Values estimated by a neural network for known or invented materials (not first-principles results)

## glassy ZrO2-Nb2O5-Y2O3 (molar ratio 77.3:13.5:9.2)
ML-r²SCAN with HSE06's shift results
remark: a learned potential made the glass; this method failed a lab check
estimated optical band gap (Tauc): 4.49 eV

## cubic CaYAgPt [No. 216]
ML-r²SCAN results
estimated bandgap: 0.00 eV